# Properties predicted by machine learning for possibly hypothetical materials

ML-HSE06 predicts that Br substituting for Se in Sb₂Te₂Se (space group R3̄m) (remark: further charges may be stable) has a transition level above valence band (+1/0) of 0.4 eV.

ML-HSE06 gives Zn on Ge's site in MgCdGe2As4 (space group I-4) (remark: further charges may be stable) a transition level above valence band (+1/0) of 0.1 eV.

ML-r2SCAN with HSE06 band edges predicts that Cl substituting for O in BaSr₂O₃ (space group P3̄m1) (remark: further charges may be stable) has a transition level above valence band (+1/0) of 4.1 eV.

ML-HSE06 predicts that interstitial Ga in NiGaS₂ (space group I4̄2d) (remark: further charges may be stable) has a transition level above valence band (+1/0) of 1.5 eV.

ML-HSE06 predicts that Ti on V's site in TiGeVO6 (space group P-421m) (remark: further charges may be stable) has a transition level above valence band (+1/0) of 0.5 eV.

ML-HSE06 predicts that antisite Sb on the Ca sublattice in CaHfNi₂Sb₂ (space group I4̄2d) (remark: further charges may be stable) has a transition level above valence band (+1/0) of 0.4 eV.

ML-HSE06 gives vanadium substituting for Ti in TiGe₂O₆ (space group C2/c) (remark: further charges may be stable) a transition level above valence band (+1/0) of 2.2 eV.

ML-HSE06 predicts that Te substituting for F in RaF₂ (radium difluoride) (space group Pnma) (remark: further charges may be stable) has a transition level above valence band (+1/0) of 3.3 eV.